Task: estimate the ML-r²SCAN result for the (110) surface of Fe2CoB (Fm-3m).
Answer: adsorption energy of H by r2SCAN -0.7 eV

Task: estimate the ML-r2SCAN+rVV10 with HSE06 band edges result for Na on Cd's site in CdZn3Se4 (P-4m2) (in the growth that favours it most) (remark: further charges may be stable).
Answer: formation energy with Fermi level in mid gap 0.4 eV

Task: estimate the ML-r²SCAN result for the potassium niobium fluoride KNbF<sub>6</sub> (Fm-3m).
Answer: mean electron effective mass 29 m_e

Q: What does ML-r2SCAN+rVV10 with HSE06 band edges give for the tetragonal MgF<sub>2</sub>(100)/cubic BaSnO<sub>3</sub>(100) interface, lattice match 3?
A: The valence offset (film less substrate) is -3.1 eV.

Q: What does ML-r²SCAN give for the (1-10) facet of barium lithium zirconium oxide Ba<sub>16</sub>LiZr<sub>3</sub>O<sub>24</sub> (P-1)?
A: The ionization energy is 3.7 eV.

Q: What does an ML model of the study of adsorption in HSE06 (starting from r2SCAN's structures) give for the (110) facet of titanium hafnium nitride Ti<sub>2</sub>HfN (P4/mmm)?
A: The adsorption energy of N by HSE06 is -3.6 eV.

Task: estimate the ML-r2SCAN+rVV10 result for a-Si<sub>0.55</sub>Al<sub>0.32</sub>Ti<sub>0.13</sub>O<sub>1.84</sub> (remark: a learned potential made the glass).
Answer: formation energy -3.0 eV/atom

Q: What does ML-r²SCAN give for ScAl7O12 (Pc)?
A: The shear modulus is 140 GPa.

Q: What does ML-r²SCAN give for the (312) facet of cadmium magnesium telluride CdMg<sub>2</sub>Te<sub>3</sub> (Imm2)?
A: The surface energy is 0.4 J/m2.

Task: estimate the ML-r²SCAN result for Ta and Zn on each other's sites in ZnTa2(S2O7)3 (P21/c) (charge: 0).
Answer: energy to exchange two nearby atoms 2.0 eV

Task: estimate the ML-r²SCAN result for Sb and Ca on each other's sites in weberite Ca<sub>2</sub>Sb<sub>2</sub>O<sub>7</sub> (charge: 0).
Answer: energy to exchange two nearby atoms 3.5 eV

Q: What does ML-RPBE give for a (113)-oriented intermetallic ScGa<sub>7</sub>Ag<sub>2</sub>Au<sub>2</sub> surface (P4/mmm)?
A: The adsorption energy of H by RPBE is 0.1 eV.